Estimates, from a fitted model

For each compound: ML-estimated band gap [eV]; ML-estimated thermal conductivity [W/(m K)]; ML-estimated elastic modulus E [GPa]; ML-estimated linear thermal expansivity [10⁻⁶/K]
Nd$_{0.6}$Bi$_{1.4}$S$_3$ | 1.0 0.71 64 14.2
La$_3$PN$_4$O | 2.9 3.1 170 9.9
IrSi$_3$Sb$_3$ | 0.77 6.5 145 7.5
Mn$_2$SeO | 2.5 3.3 70 11.4
Cs$_{0.92}$K$_{0.08}$FeZrO$_4$ | 2.5 2.5 90 9.6
K$_{0.8}$Cs$_{0.2}$YbZnS$_3$ | 2.5 1.6 51 17.6
CsSi$_5$BO$_{12}$ | 7.7 2.4 122 8.8
MnI$_2$·2H$_2$O (C2/m, monoclinic) | 4.2 1.2 22.2 25.6